# A fitted model's guesses for materials that may not exist (not simulated directly)

Calculations on La4In9Sb8Te3 (space group P-3m1, no. 164) with ML-r2SCAN meta-GGA yield an estimated band gap of 0.00 eV.
Calculations on Na4Ti3O8 (space group R-3m, no. 166) with ML-r2SCAN meta-GGA yield an estimated band gap of 2.99 eV.
Calculations on AuSbS (space group Pca21, no. 29) with ML-r2SCAN+rVV10 yield an estimated band gap of 0.45 eV.
With ML-r2SCAN meta-GGA, we obtain for cesium magnesium triiodide (space group Ima2, no. 46) an estimated band gap of 3.90 eV.